Neural-network predictions (not calculations).

Co$_{8}$In$_{2}$As (P4/mmm, #123) / ML-DFT (r2SCAN) / elastic stiffness constant C$_{44}$: 85.2 GPa
Nb$_{6}$B$_{4}$C (R$\bar{3}$m, #166) / ML-DFT (r2SCAN) / elastic stiffness constant C$_{44}$: 184.4 GPa
HfNbC$_{2}$ (R$\bar{3}$m, #166) / ML-DFT (r2SCAN) / elastic stiffness constant C$_{44}$: 221.9 GPa
Pt$_{2}$GaSb (P$\bar{6}$m2, #187) / ML-DFT (r2SCAN) / elastic stiffness constant C$_{44}$: 55.8 GPa
PrB$_{4}$Pt$_{2}$Rh$_{2}$ (P2/m, #10) / ML-DFT (r2SCAN) / elastic stiffness constant C$_{44}$: 79.2 GPa
Li$_{2}$TlCrF$_{8}$ (Cmmm, #65) / ML-r2SCAN+U / elastic stiffness constant C$_{44}$: 23.9 GPa
SrCaLa (P4/nmm) / ML-DFT (r2SCAN) / elastic stiffness constant C$_{44}$: 13.2 GPa
CaEuScAlS4 (Cmcm, #63) / ML-r2SCAN+rVV10 / elastic stiffness constant C$_{44}$: 24.5 GPa
Ca$_{3}$Ir$_{2}$Fe$_{4}$ (P$\bar{6}$, #174) / ML-DFT (r2SCAN) / elastic stiffness constant C$_{44}$: 35.0 GPa
Ta$_{5}$Zn$_{2}$Ge (I4/mcm, #140) / ML-DFT (r2SCAN) / elastic stiffness constant C$_{44}$: 125.5 GPa
Mn$_{2}$SiZn (P4mm, #99) / ML-DFT (r2SCAN) / elastic stiffness constant C$_{44}$: 96.3 GPa
BaPtAg3 (Cmcm) / ML-DFT (r2SCAN) / elastic stiffness constant C$_{44}$: 20.7 GPa